Estimates, from a fitted model

Columns: ML-estimated highest optical phonon frequency [cm⁻¹]; ML-estimated volume per atom [Å³]; ML-estimated Debye temperature [K]
Se₀.₁Te₀.₉O₂: 810 14.81 243
La₂Ir₂O₇: 650 12.71 391
LaAg₁.₄₄Au₀.₄₈: 140 23.8 170
Fe₀.₉₂Ti₀.₄V₀.₆: 330 12.70 455
Mn₃Si₂S₀.₂₄Te₅.₇₆: 500 27.4 162
ReAg2F6: 610 14.08 172
K₂MoF₆: 620 15.68 279
ZnCr₀.₂Fe₁.₈O₄: 670 10.67 542
Ca₂VBrO₄: 880 16.06 366
ZrSiTe₄: 390 29.7 183
P-62m LaScNi: 220 23.0 206
CsKPdC₂: 1800 26.9 189
Li₂SiF₆ (lithium fluorosilicate): 770 10.10 468
P42/mnm NiTa1.41Nb0.59O6: 900 11.23 491
Co₂RhS₄: 380 15.70 391
Y₃NbS₂O₁₁: 1100 12.76 436
Mg2As0.47Ta1.53O7: 960 11.92 492
Pmn2₁ NbNiO₄: 840 10.92 484
Ca₃N₁.₉₇Pb₀.₀₃: 510 18.69 461
Pr2Zr6Mn2O5: 470 16.04 374
Cs₃Sc₂Br₉: 250 34.7 140
NiTeC2: 1300 15.55 272
AgPC: 1600 19.03 239
Pb₀.₄P₀.₄Ga₀.₂Te₀.₆Ho₀.₄: 320 27.7 179
CaAlGeH: 1200 18.08 388
GdTlHg₃Te₅: 170 31.6 128
Ba₂SrAl₃Sn₂H₇: 1300 17.59 323
Na₂SiCl₆: 490 24.6 211
SrTiF₆ (strontium fluorotitanate): 650 13.67 341
Fd-3m Bi2FeSe4: 210 26.2 165
TbTl₉Se₆: 170 29.4 122
YbS₃: 480 20.6 252